Formula  Space group  System  Method  Remark  Result
Zr4Ni3  P6/mmm  Ni and Zr on each other's sites, charge: 0  ML-DFT-r2SCAN  -  energy to exchange two nearby atoms 2.02 eV
Pt2SnSb  Pmma, orthorhombic  -  ML-DFT-r2SCAN  -  predicted band gap 0.00 eV
SiGe–a-Ga0.9Zn0.1O1.45 interface  -  -  ML-r2SCAN with hybrid band edges  a learned potential made the glass; this method failed a lab check  electron barrier -0.33 eV
AcMnAg2  Pnma, orthorhombic  -  ML-DFT-r2SCAN  -  shear modulus 22.3 GPa